Estimates, from a fitted model

For each compound: ML-estimated band gap [eV]; ML-estimated bulk modulus [GPa]; ML-estimated hardness [HV]; ML-estimated formation energy [eV/atom]; ML-estimated mean atomic volume [Å³ per atom]
IrS3Cl4.4Br6.6: 1.84, 11.2, 93, -0.33, 29
Sr7Li2Si4Ge2O20: 5.93, 86, 665, -3.08, 13.6
CsH2Cl3O9: 7.77, 13.8, 107, -0.51, 15.4
K0.72Rb0.08Fe1.6Se2: 0.61, 21.4, 144, -0.73, 25
Be2Ga2O5: 5.90, 201, 1402, -2.62, 8.9
GeTi1.06P0.94S6: 1.82, 17.0, 211, -0.71, 24
Ag2MgSnSe4: 1.53, 44.1, 155, -0.56, 27
AgNdTe2: 1.17, 46.1, 141, -1.10, 30
CsPb2Cl1.23Br3.77: 3.83, 13.8, 32.6, -1.32, 33
K3Ta2As0.5O0.5S11: 2.23, 18.4, 138, -0.97, 25
In2PbO4 [Pnma, no. 62]: 2.83, 138, 550, -1.68, 13.6
La2I3N: 3.36, 26.3, 171, -1.85, 34
RbNaSiS3: 3.67, 20.8, 141, -1.30, 26
AsK0.5Na0.5Se2: 1.89, 17.8, 78, -0.63, 28
Ag3Te2Ti: 0.22, 51, 131, -0.34, 22
TiS0.06Se1.94: 0.08, 38.5, 139, -1.23, 22
Zn0.7Sn0.3S: 2.03, 42.5, 207, -0.75, 21
CsScSe2: 2.38, 41.7, 196, -1.84, 29
BaBe2As2: 0.94, 62, 471, -0.74, 20
Ba0.6Sr0.4Al2O4 [P63]: 6.46, 93, 747, -3.46, 14.1
Rb2KBi(FBr2)2: 2.90, 17.1, 64, -1.87, 31
Zn0.72Cd2.28P2: 0.84, 65, 249, -0.25, 22
Pt2MoO6: 1.07, 239, 1064, -1.11, 11.2
Cu2SiCaS4: 3.06, 75, 374, -1.06, 19.3
Al0.65Zn0.35As0.45Te0.55: 2.12, 57, 373, -0.59, 26
Tl2AgSbSeS5: 1.60, 26.6, 101, -0.23, 25
CsZn2Fe3O7: 2.23, 98, 566, -1.76, 14.2
GaN0.9997Hf0.0003: 3.38, 205, 1596, -0.75, 11.5
CuWF6: 1.89, 23.0, 291, -2.33, 14.1
In1.05Cu0.97Se2.03: 1.01, 56, 216, -0.53, 24
CS2Se2Cl: 2.41, 12.9, 94, 0.05, 24
TbBrO: 5.28, 47.8, 287, -3.27, 20